Calculated results with some random noise added

| formula | symmetry | system | functional | remark | result |
|---|---|---|---|---|---|
| zincblende aluminum arsenide | - | K hopping between interstitial positions, charge state +1 | approximate r2SCAN meta-GGA | - | migration barrier (in all three dimensions) 1.09 eV |
| Al2O3 | C2/m | vanadium migration by the interstitial mechanism, θ-phase, charge +2, unpaired electrons: 3 | approximate HSE06 hybrid DFT | r2SCAN's barrier changed by +0.36 eV from the smaller supercell to the larger, so it may not be converged in the cell's size; By the program's test, r2SCAN's top is a crossing of two electronic states, and not a smooth saddle | migration barrier (along [0 1 0]) 1.29 eV |
| zincblende indium phosphide | - | vacancy-mediated N diffusion on the P sublattice, charge state +1 | approximate HSE06 hybrid DFT | - | migration barrier (in all three dimensions) 2.59 eV |
| 4H-silicon carbide | - | N-N pair (N_i–N_i) | approximate HSE06 hybrid DFT | - | transition level above valence band (0/-2) 3.09 eV |
| low quartz (silica) | - | Sn-Ge pair (Sn_Si–Ge_Si) | approximate HSE06 hybrid DFT | the host may rearrange around Ge_Si–Sn_Si(-2); a lower state of Ge_Si–Sn_Si(-2) may be missing | binding energy (positive if they attract) (Ge_Si(-1) + Sn_Si(-1) → Ge_Si–Sn_Si(-2)) 1.12 eV |
| zincblende Si0.5Ge0.5 | - | vacancy-P pair (V_Ge–P_Si), ordered alloy | approximate HSE06 hybrid DFT | P_Si–v_Ge(-1) can rearrange into a lower defect; P_Si(+1) can rearrange into a lower defect; v_Ge(-2) can rearrange into a lower defect | binding energy (positive if they attract) (P_Si(+1) + v_Ge(-2) → P_Si–v_Ge(-1)) 1.33 eV |
| α-quartz germanium dioxide | - | Si-Hf pair (Si_Ge–Hf_Ge) | approximate HSE06 hybrid DFT | - | transition level above valence band (+1/0) -0.18 eV |
| ordered Hf0.5Zr0.5O2 | Pc | La-La pair (La_Zr–La_Hf), ordered alloy | approximate HSE06 hybrid DFT | - | binding energy (positive if they attract) (between neutral defects) 1.07 eV |
| diamond cubic silicon | Fd-3m | N-vacancy complex (V_Si–N_Si) | approximate HSE06 hybrid DFT | - | transition level above valence band (0/-1) 0.64 eV |
| monoclinic hafnium oxide | P2_1/c | Li-Ti pair (Li_i–Ti_Hf) | approximate HSE06 hybrid DFT | - | transition level above valence band (0/-1) 4.96 eV |
| zircon-type hafnium silicate | - | As hopping between interstitial positions, charge state -1 | approximate HSE06 hybrid DFT | - | migration barrier (along [0 0 1]) 0.68 eV |
| hexagonal lanthanum oxide | P-3m1 | O-Si pair (O_i–Si_La) | approximate HSE06 hybrid DFT | the host may rearrange around Si_La–O_i(-3) | transition level below conduction band (-1/-3) 0.11 eV |
| zincblende gallium arsenide | - | Te-Sn pair (Te_As–Sn_Ga) | approximate HSE06 hybrid DFT | - | transition level below conduction band (+2/0) 0.78 eV |
| SnO | P4/nmm | Na migration by the interstitial mechanism, tetragonal, charge +1 | approximate HSE06 hybrid DFT | - | migration barrier (within the (0 0 1) plane) 0.51 eV |
| wurtzite GaN | P63mc | Be on Ga's site next to Li on Ga's site | approximate HSE06 hybrid DFT | the host may rearrange around Be_Ga–Li_Ga(+1); the host may rearrange around Be_Ga–Li_Ga(0) | transition level above valence band (+1/0) 0.36 eV |
| wurtzite AlN | P63mc | Ca on Al's site next to Li on Al's site | approximate HSE06 hybrid DFT | - | transition level below conduction band (-2/-3) 2.11 eV |
| monoclinic zirconia | P2_1/c | Hf-Al pair (Hf_Zr–Al_Zr) | approximate HSE06 hybrid DFT | - | binding energy (positive if they attract) (Al_Zr(-1) + Hf_Zr(0) → Al_Zr–Hf_Zr(-1)) -0.36 eV |
| B4 zinc oxide | - | vacancy-Ag pair (V_Zn–Ag_Zn) | approximate HSE06 hybrid DFT | - | transition level above valence band (0/-1) 0.28 eV |
| bixbyite indium oxide | - | Ti-C pair (Ti_In–C_O) | approximate HSE06 hybrid DFT | C_O–Ti_In(+7) has rearranged away from the named sites; the host may rearrange around C_O–Ti_In(+7); C_O–Ti_In(+7) may not be converged; the host may rearrange around C_O–Ti_In(+5); C_O–Ti_In(+5) may not be converged | transition level below conduction band (+7/+5) 0.99 eV |
| zinc-blende GaP | F-43m | Cd on Ga's site next to N on P's site | approximate HSE06 hybrid DFT | - | binding energy (positive if they attract) (between neutral defects) 0.19 eV |
| WSe2 | P63/mmc | Sn migration by the interstitial mechanism, bulk 2H, charge +2 | approximate r2SCAN meta-GGA | r2SCAN's barrier changed by -0.26 eV from the smaller supercell to the larger, so it may not be converged in the cell's size | migration barrier (within the (0 0 1) plane) 1.8 eV |
| cubic zinc telluride | - | zinc–tellurium divacancy (V_Zn–V_Te) | approximate HSE06 hybrid DFT | v_Te can rearrange into a lower defect | binding energy (positive if they attract) (v_Te(+2) + v_Zn(-2) → v_Te–v_Zn(0)) 1.09 eV |
| magnesium oxide (MgO) | Fm-3m | vacancy-Li pair (V_Mg–Li_Mg) | approximate HSE06 hybrid DFT | - | binding energy (positive if they attract) (Li_Mg(-1) + v_Mg(-1) → Li_Mg–v_Mg(-2)) -0.66 eV |
| h-BN | P63/mmc | vacancy of N next to interstitial H | approximate HSE06 hybrid DFT | - | binding energy (positive if they attract) (v_N(+1) + H_i(-1) → v_N–H_i(0)) 3.31 eV |
| antiferrodistortive strontium titanate | - | H-vacancy pair (H_i–V_O) | approximate HSE06 hybrid DFT | sensitive to the host's soft mode; the perfect host can distort, which the reference lacks; the atom fills the vacancy | binding energy (positive if they attract) (between neutral defects) 2.48 eV |
| cuprite cuprous oxide | - | Cl atom occupying an O lattice site (Cl_O) | approximate HSE06 hybrid DFT | the host may rearrange around Cl_O(-1) | transition level above valence band (+1/-1) 0.79 eV |
| zincblende cadmium telluride | - | cadmium divacancy (V_Cd–V_Cd) | approximate HSE06 hybrid DFT | v_Cd–v_Cd(0) can rearrange into a lower defect; the host may rearrange around v_Cd–v_Cd(0); v_Cd–v_Cd can rearrange into a lower defect | binding energy (positive if they attract) (between neutral defects) 1.04 eV |
| monoclinic gallium oxide | - | Be-Be pair (Be_Ga–Be_Ga) | approximate HSE06 hybrid DFT | - | binding energy (positive if they attract) (Be_Ga(-1) + Be_Ga(-1) → Be_Ga–Be_Ga(-2)) -0.08 eV |
| InGaZnO4 | P2/m | Li on Zn's site next to N on O's site, an ordered alloy | approximate HSE06 hybrid DFT | - | binding energy (positive if they attract) (Li_Zn(-1) + N_O(-1) → Li_Zn–N_O(-2)) -0.75 eV |